Predictions of a model fitted to DFT for real and hypothetical materials (not simulated directly)

amorphous GaSiSnZnOx (Ga:Si:Sn:Zn = 70:12:10:8) / ML-r²SCAN (remark: a learned potential made the glass) / static dielectric constant: 11
amorphous Si68B25Nb7 oxynitride with 17% N / ML-r²SCAN (remark: a learned potential made the glass) / static dielectric constant: 4.9
amorphous lanthanum aluminum boron oxide (Al/(La+Al+B) = 0.35, B/(La+Al+B) = 0.18) / ML-r²SCAN (remark: a learned potential made the glass) / static dielectric constant: 16
amorphous silicon zirconium titanium oxide (Zr/(Si+Zr+Ti) = 0.28, Ti/(Si+Zr+Ti) = 0.23) / ML-r²SCAN (remark: a learned potential made the glass) / static dielectric constant: 10
amorphous Al-Zr-Ge-Na-O-N (cation ratio Al:Zr:Ge:Na = 56:23:12:9, N/(N+O) = 0.34) / ML-r²SCAN (remark: a learned potential made the glass) / static dielectric constant: 13
amorphous InSnHfAlOx (In:Sn:Hf:Al = 55:20:15:10) / ML-r²SCAN (remark: a learned potential made the glass) / static dielectric constant: 16
amorphous Ga–Si–Te–S (29 at.% Ga, 34 at.% Si, 6 at.% Te and 31 at.% S) / ML-r²SCAN (remark: a learned potential made the glass) / static dielectric constant: 13
amorphous AlSiHfOx (Al:Si:Hf = 44:43:13) / ML-r²SCAN (remark: a learned potential made the glass) / static dielectric constant: 7.0